SnO$_{2}$ (101) covered by W (110) by ML-r2SCAN+rVV10 (remark: this method failed a lab check) => W$_{adh}$ (upper limit 2 × metal surface energy) 3.5 J/m^2
Ni$_{6}$ScZr$_{3}$Ge (P-1, No. 2) by ML-r²SCAN => optical reflectivity R at 550 nm 55 %
Y3MgGa2 (Cmmm) by ML-r²SCAN => elastic modulus c$_{33}$ 88 GPa
Ru$_{2}$HgSrGe$_{2}$ (P4mm, No. 99) by ML-r²SCAN => bulk-to-shear modulus ratio 1.9
TlLi$_{3}$Rb$_{2}$O$_{4}$ (Pmna, No. 53) by ML-r2SCAN shifted to the HSE06 gap => zero-frequency electronic birefringence Δn(0) 0.04
V$_{2}$Ti$_{5}$Ta$_{5}$C$_{3}$N$_{3}$ (Cm, No. 8) by ML-r²SCAN => Poisson's ratio 0.25
Au$_{2}$Al$_{4}$RbCsO$_{8}$ (P-6m2, No. 187) by ML-HSE06 => Δn 0.16
Ir$_{2}$MgGeAs (I4mm, No. 107) by ML-r²SCAN => elastic modulus c$_{11}$ 219 GPa
Pa$_{2}$SnO$_{6}$ (Immm, No. 71) by ML-r2SCAN shifted to the HSE06 gap => refractive index at 589 nm for light polarized along c 2.6
CuNi$_{6}$Mn (P4/mmm, No. 123) by ML-r²SCAN => cohesive energy 4.4 eV per atom
Sb$_{2}$Br$_{4}$O$_{11}$ (P2$_{1}$/c, No. 14), Br self-interstitial (Br$_\text{i}$), in the growth that favours it most by ML-r2SCAN with HSE06 band edges (remark: further charges may be stable) => formation energy (charge +1, Fermi level at VBM) 0.6 eV
LuLaS$_{3}$ (Pnma, No. 62) by ML-r2SCAN with spin–orbit coupling => conduction-band spin-splitting coefficient α 0.000 eV Å
LaSr$_{2}$SbO$_{6}$ (Pc, No. 7) by ML-r²SCAN => longitudinal piezoelectric d constant maximised over direction 4 pC/N
RhTaB$_{2}$ (Pnma, No. 62) by ML-r²SCAN => fraction of incident sunlight absorbed by an opaque specimen 42 %
ZnAg$_{2}$SiSe$_{2}$S$_{2}$ (Pmn2$_{1}$, No. 31) by ML-r2SCAN, of the electrons alone, at long wavelengths => Δn 0.11
Sc2MgIr4Ga (P4/mmm) by ML-r²SCAN => optical reflectivity R at 550 nm 55 %